Estimated by a model fitted to DFT

Q: What does surrogate r²SCAN+rVV10 give for Ba₃GeO(010) with a ZrSiSe(001) overlayer (remark: this method failed a lab check: work of separation)?
A: The work of separation is 0.8 J/m².